Calculated results with some random noise added

| Formula | Space group | System | Functional | Remark | Result |
|---|---|---|---|---|---|
| alpha-Al2O3 | R-3c | C on Al's site next to Ge on Al's site | approximate HSE06 hybrid DFT | - | transition level above valence band (+1/0) 4.42 eV |
| m-hafnium dioxide | - | nitrogen atom occupying an oxygen lattice site | approximate HSE06 hybrid DFT | the host may rearrange around N_O(+6); N_O(+6) may not be converged; N_O(+5) may not be converged | transition level above valence band (+6/+5) 0.22 eV |
| 4H-silicon carbide | - | fluorine atom occupying a carbon lattice site | approximate HSE06 hybrid DFT | - | transition level above valence band (+1/0) 2.59 eV |
| monoclinic zirconium oxide | P21/c | germanium atom occupying a zirconium lattice site adjacent to a germanium atom occupying a zirconium lattice site | approximate HSE06 hybrid DFT | - | transition level above valence band (+1/0) 1.08 eV |
| rutile stannic oxide | - | oxygen–tin divacancy | approximate HSE06 hybrid DFT | v_O–v_Sn(+2) can rearrange into a lower defect; the host may rearrange around v_O–v_Sn(+2); a lower state of v_O–v_Sn(+2) may be missing; the host may rearrange around v_O–v_Sn(+1); v_O–v_Sn can rearrange into a lower defect | transition level above valence band (+2/+1) 1.16 eV |
| quartz (silicon dioxide) | P3221 | boron atom occupying a silicon lattice site adjacent to potassium at an interstitial site | approximate HSE06 hybrid DFT | the host may rearrange around B_Si–K_i(-2); some electrons of B_Si–K_i(-2) may be the host's own | transition level above valence band (0/-2) 7.67 eV |
| diamond cubic Si | Fd-3m | Ga on Si's site next to a vacancy of Si | approximate HSE06 hybrid DFT | - | transition level above valence band (0/-1) 0.5 eV |
| ordered Hf0.5Zr0.5O2 | Pc | nitrogen atom occupying an oxygen lattice site, an ordered alloy | approximate HSE06 hybrid DFT | the host may rearrange around N_O(+5); N_O(+5) may not be converged | transition level above valence band (+5/+3) 1.45 eV |